| crystal | space group | system | method | remark | result |
|---|---|---|---|---|---|
| Y$_{2}$TiRh$_{3}$Ga$_{4}$ | P$\bar{4}$m2 | - | ML-r2SCAN | - | plasma frequency ω$_{p}$ 3.61 eV |
| amorphous Sb75Zn25 oxide | - | - | ML-r2SCAN | a learned potential made the glass | static relative permittivity ε$_{r}$ 14.6 |
| NaHfGa | Pnma | (100) slab | ML-r2SCAN | - | workfunction 2.43 eV |
| Zr$_{2}$Pd$_{2}$Zn$_{3}$ | C2/m | - | ML-r2SCAN | - | E$_{form}$ -0.53 eV atom⁻¹ |